Estimates, from a fitted model

# ML-estimated bandgap [electronvolts]; ML-estimated high-frequency permittivity; ML-estimated hardness [GPa]; ML-estimated volume per atom [Å³]
Ba3CaSb2Se0.45S8.55, 2.01, 5.4, 1.90, 27.5
Na0.85K0.15SH, 4.08, 2.94, 0.89, 19.18
HgSe0.18S0.82, 0.95, 8.8, 0.59, 25.2
Ag4TiSe4, 1.28, 7.7, 1.47, 23.6
Y1.8Sc0.2S3, 2.49, 6.2, 3.43, 22.9
AsTeCl9, 2.63, 3.78, 0.78, 28.8
HoCr0.87Fe0.13O3, 2.59, 4.72, 13.0, 10.98
Cd0.81Ni0.19S, 1.91, 6.0, 1.70, 22.3
ordered Ge0.5Sn0.5Te2, 0.27, 13.7, 1.44, 32.5
HfMo2S8, 1.51, 7.3, 2.49, 23.1
NaNdMo2O8, 3.86, 3.88, 3.93, 13.95
V0.96P0.04O2, 0.70, 7.2, 9.6, 10.59
CaB5.99Se0.01, 1.35, 7.3, 26.1, 10.19
ReH2WO5, 2.97, 4.03, 3.88, 12.66
CaBe2S3, 4.09, 4.94, 4.07, 17.32
Ga2AgSe3Br, 2.28, 5.8, 2.03, 25.7
BiI3Se2Sn2, 1.28, 9.6, 0.70, 34.3
TlAuS, 1.35, 9.5, 0.63, 24.9
Zn2RbCl3O7, 5.37, 2.70, 1.63, 16.34
Si0.25Ge0.75O2, 5.74, 2.80, 9.2, 12.71
CdNa2Se2, 2.33, 4.87, 0.79, 25.4
Tl2SnAs2O6, 2.93, 4.33, 1.58, 16.94
CuTi1.22Sn0.78S4 (Fd-3m, No. 227), 0.41, 13.3, 2.63, 19.34
Cu2TeS3, 1.32, 9.0, 2.77, 19.85